I-42d SiO2(001) on F-43m InSb(110)
functional: ML-r²SCAN+rVV10 with HSE06 band edges
valence band lineup (SiO2 measured from InSb): -4.4 eV

NaHF2(01-12) (R-3m)/Bi2O2Se(103) (I4/mmm) heterojunction
functional: ML-r²SCAN+rVV10 with HSE06 band edges
valence band lineup (NaHF2 measured from Bi2O2Se): -5.0 eV

PbO(100) (Pbcm)/SrTe(100) (Fm-3m) heterojunction
functional: ML-r²SCAN+rVV10 with HSE06 band edges
valence band lineup (PbO measured from SrTe): -1.0 eV

AlN(10-10) (P63mc)/CdTe(110) (F-43m) heterojunction
functional: ML-r²SCAN+rVV10 with HSE06 band edges
valence band lineup (AlN measured from CdTe): -1.6 eV

TlF(100) (Pbcm)/GeSe(100) (Pnma) heterojunction
functional: ML-r²SCAN+rVV10 with HSE06 band edges
valence band lineup (TlF measured from GeSe): -1.3 eV

SrCl2(111) (Fm-3m)/AgGaS2(110) (I-42d) heterojunction
functional: ML-r²SCAN+rVV10 with HSE06 band edges
valence band lineup (SrCl2 measured from AgGaS2): -2.2 eV

MgB7(011) (Imma)/ThO2(110) (Fm-3m) heterojunction
functional: ML-r²SCAN+rVV10 with HSE06 band edges
valence band lineup (MgB7 measured from ThO2): 2.7 eV

Pm-3m ScF3(100) on Fd-3m Si(110), fit 4
functional: ML-r²SCAN+rVV10 with HSE06 band edges
valence band lineup (ScF3 measured from Si): -6.4 eV

NdCuS2(001) (P21/c)/Ba4As2O(001) (I4/mmm) heterojunction
functional: ML-r²SCAN+rVV10 with HSE06 band edges
remark: 4f levels left out
valence band lineup (NdCuS2 measured from Ba4As2O): -1.0 eV

Cu3VSe4(110) (P-43m)/CdCN2(01-12) (R-3m) heterojunction
functional: ML-r²SCAN+rVV10 with HSE06 band edges
valence band lineup (Cu3VSe4 measured from CdCN2): 1.0 eV

TaRuSb(110) (F-43m)/Si(111) (Fd-3m) heterojunction
functional: ML-r²SCAN+rVV10 with HSE06 band edges
valence band lineup (TaRuSb measured from Si): -0.1 eV

BeO(10-10) (P63mc)/InPO4(010) (Cmcm) heterojunction
functional: ML-r²SCAN+rVV10 with HSE06 band edges
valence band lineup (BeO measured from InPO4): 0.8 eV

Ga2O3(01-12) (R-3c)/MoSe2(0001) (P63/mmc) heterojunction
functional: ML-r²SCAN+rVV10 with HSE06 band edges
valence band lineup (Ga2O3 measured from MoSe2): -2.4 eV

Sr2ZnN2(001) (I4/mmm)/Y3TaO7(010) (C2221) heterojunction
functional: ML-r²SCAN+rVV10 with HSE06 band edges
valence band lineup (Sr2ZnN2 measured from Y3TaO7): 3.0 eV

CdTe(100) (F-43m)/MoS2(0001) (R3m) heterojunction
functional: ML-r²SCAN+rVV10 with HSE06 band edges
valence band lineup (CdTe measured from MoS2): 0.7 eV

InF3(01-12) (R-3c)/InAs(110) (F-43m) heterojunction
functional: ML-r²SCAN+rVV10 with HSE06 band edges
valence band lineup (InF3 measured from InAs): -5.3 eV

Pca21 Bi2MoO6(120) on P-43m Cu3TaTe4(100)
functional: ML-r²SCAN+rVV10 with HSE06 band edges
valence band lineup (Bi2MoO6 measured from Cu3TaTe4): -2.2 eV

ZnSe2(100) (Pa-3)/MgTiO3(10-14) (R-3) heterojunction
functional: ML-r²SCAN+rVV10 with HSE06 band edges
valence band lineup (ZnSe2 measured from MgTiO3): 3.2 eV

CaZrO3(010) (Pnma)/GaSb(110) (F-43m) heterojunction
functional: ML-r²SCAN+rVV10 with HSE06 band edges
valence band lineup (CaZrO3 measured from GaSb): -3.6 eV

CaS(100) (Fm-3m)/ZnAl2O4(110) (Fd-3m) heterojunction
functional: ML-r²SCAN+rVV10 with HSE06 band edges
valence band lineup (CaS measured from ZnAl2O4): 2.0 eV

LaAlO3(110) (Pm-3m)/Ge(111) (Fd-3m) heterojunction
functional: ML-r²SCAN+rVV10 with HSE06 band edges
valence band lineup (LaAlO3 measured from Ge): -4.0 eV

BaTiO3(100) (Amm2)/Ca3BiN(110) (Pm-3m) heterojunction
functional: ML-r²SCAN+rVV10 with HSE06 band edges
valence band lineup (BaTiO3 measured from Ca3BiN): -3.6 eV

RbO(011) (Immm)/BaTiO3(100) (P4mm) heterojunction
functional: ML-r²SCAN+rVV10 with HSE06 band edges
valence band lineup (RbO measured from BaTiO3): 2.3 eV

Cmcm InPO4(011) on C2/c HoVTe4(010)
functional: ML-r²SCAN+rVV10 with HSE06 band edges
remark: 4f levels left out
valence band lineup (InPO4 measured from HoVTe4): -3.1 eV

SrO(100) (Fm-3m)/Ba2ZnAs2(010) (Ibam) heterojunction
functional: ML-r²SCAN+rVV10 with HSE06 band edges
valence band lineup (SrO measured from Ba2ZnAs2): -2.6 eV

TlInS2(10-14) (P63/mmc)/AgCd2GaS4(100) (Pmn21) heterojunction
functional: ML-r²SCAN+rVV10 with HSE06 band edges
valence band lineup (TlInS2 measured from AgCd2GaS4): 0.7 eV

WS2(0001) (P63/mmc)/Ca3BiN(100) (Pm-3m) heterojunction
functional: ML-r²SCAN+rVV10 with HSE06 band edges
valence band lineup (WS2 measured from Ca3BiN): -1.5 eV

BaGeO3(001) (P212121)/XeF2(101) (I4/mmm) heterojunction
functional: ML-r²SCAN+rVV10 with HSE06 band edges
valence band lineup (BaGeO3 measured from XeF2): 1.3 eV

ThCu2P2(0001) (P-3m1)/AgYTe2(101) (P-421m) heterojunction
functional: ML-r²SCAN+rVV10 with HSE06 band edges
valence band lineup (ThCu2P2 measured from AgYTe2): 0.5 eV

YScO3(100) (Pnma)/TiO2(112) (I41/amd) heterojunction, fit 3
functional: ML-r²SCAN+rVV10 with HSE06 band edges
valence band lineup (YScO3 measured from TiO2): 0.0 eV

Na2Se(110) (Fm-3m)/BaCoO3(11-20) (P63/mmc) heterojunction, fit 2
functional: ML-r²SCAN+rVV10 with HSE06 band edges
valence band lineup (Na2Se measured from BaCoO3): 1.4 eV

Ga2Te5(101) (I4/m)/SnO2(100) (P42/mnm) heterojunction, fit 3
functional: ML-r²SCAN+rVV10 with HSE06 band edges
valence band lineup (Ga2Te5 measured from SnO2): 3.0 eV